About these data: all values are estimated by a machine-learned model of the named method and are neither calculated nor measured. Some random noise has been added.

The entry for Cr on Si's site next to Mn on Si's site in diamond cubic Si (Fd-3m) records the ML-estimated hybrid DFT (HSE06) binding energy (positive if they attract) (between neutral defects) as 2.0 eV.
Applied to the Ta-Pt pair (Ta$_{\mathrm{Si}}$–Pt$_{\mathrm{i}}$) in Si, ML-estimated hybrid DFT (HSE06) gives the binding energy (positive if they attract) (between neutral defects) as 3.1 eV.
The ML-estimated hybrid DFT (HSE06) binding energy Eb (neutral pair from neutral constituents, > 0 is attractive) for the Co_{Sc}-F_{O} complex in cubic scandium sesquioxide is 0.9 eV.
The relaxed separation work (lower of the values for leaving the impurity on the film or on the substrate) obtained with ML-estimated r2SCAN+rVV10 for YF3(010) coated with TiN(001), with 1.3e15 oxygen atoms per square centimetre at the boundary (remark: this method failed a lab check: a work of adhesion's change between two substrates) is 0.30 J/m².
The ML-estimated hybrid DFT (HSE06) value of the pairing energy (neutral defects, positive if bound) for Cu on Ge's site next to Nb on Si's site in zinc-blende SiGe (F-43m, an ordered alloy) is 2.24 eV.
With exchange and correlation described by ML-estimated DFT (r2SCAN), the solute segregation energy (energy with the dopant at its preferred interface site less that with it in the semiconductor) for germanium on the Si sublattice located at the Si(111)/YS boundary (remark: an idealized interface) is about -0.20 eV.
We consider the F_Ge–Ag_Ge center in zinc-blende Si0.5Ge0.5 (No. 216, an ordered alloy), for which the ML-estimated hybrid DFT (HSE06) binding energy (positive if they attract) (between neutral defects) is 1.7 eV.
Applied to Sr on Si's site next to interstitial Ru in zinc-blende SiGe (F-43m, an ordered alloy), ML-estimated hybrid DFT (HSE06) gives the pairing energy (neutral defects, energy cost of separating the pair) as about 2.1 eV.
Modelling Sr(111) bonded to W-terminated WC(0001) with an amount of carbon equivalent to 0.86 ML in between (remark: this method has passed no lab check, and failed one on pairs that react) with ML-estimated r2SCAN+rVV10, one finds that the film-substrate work of separation (including relaxation, with the impurity remaining on the surface where it is more stable) is 2.91 J/m².
The ML-estimated hybrid DFT (HSE06) data give the binding energy Eb (neutral defects, positive if bound) for a defect pair of a Te monovacancy and N at the Te position in zinc-blende CdTe (#216) as 2.1 eV.
The ML-estimated hybrid DFT (HSE06) number for the pair binding energy (neutral pair from neutral constituents, positive = bound) of Ni on Zn's site next to interstitial F in zinc-blende ZnSe (F-43m) is 2.2 eV.
The ML-estimated hybrid DFT (HSE06) value of the binding energy (positive if they attract) (between neutral defects) for a Cd substitutional next to the Ta interstitial (Cd$_{\mathrm{Ge}}$–Ta$_{\mathrm{i}}$) in Ge is 1.8 eV.
ML-estimated DFT (r2SCAN) interfacial segregation energy for tungsten at an interstitial site at the Ge(001) face beneath a layer of NiAs2 (relaxed from COD 9012572) (remark: an idealized interface): -3.1 eV.
[ML-estimated hybrid DFT (HSE06)] The binding energy (positive if they attract) (between neutral defects) for a complex of a Hf atom occupying a Ti lattice site and an interstitial Zr atom (Hf_Ti–Zr_i) in tetragonal SrTiO3 (I4/mcm, No. 140) is about 0.23 eV.
Based on ML-estimated hybrid DFT (HSE06), the binding energy of the complex for neutral defects (positive means attraction) for $\mathrm{O_{i}}$-$\mathrm{Hf_{Al}}$ in B3 aluminum arsenide is estimated at 2.5 eV.
Modelling Mo on La's site next to interstitial B in rhombohedral LaAlO3 (R-3c) with ML-estimated hybrid DFT (HSE06), one finds that the binding energy Eb (isolated defects minus complex) for neutral pair from neutral constituents is about 3.4 eV.
The binding energy (positive if they attract) (between neutral defects) obtained with ML-estimated hybrid DFT (HSE06) for a P atom occupying an As lattice site neighboring a Bi atom occupying an Al lattice site in B3 aluminum arsenide is 0.52 eV.
For the defect in diamond cubic Si (#227) made by adding the H_i defect to a vacant site bordered by two Be in substitutional positions, we find the ML-estimated hybrid DFT (HSE06) attachment energy (one extra neutral interstitial joining a neutral cluster, positive if bound) to be 2.6 eV.
